1L-ZrS₃ in contact with ZrC (100) was studied in ML-r2SCAN+rVV10, where its unrelaxed work of separation equals 0.6 J/m².

1L-α-In₂Se₃ (octahedral In down) in contact with PdBi₂ was studied in ML-r2SCAN+rVV10, where its unrelaxed work of separation equals 0.5 J/m².

1L-GeS in contact with In (101) was studied in ML-r2SCAN+rVV10, where its unrelaxed work of separation equals 0.5 J/m².

Within ML-r2SCAN+rVV10, 1L-InSe in contact with RuO₂ (110) is found to have a unrelaxed work of separation of 0.4 J/m².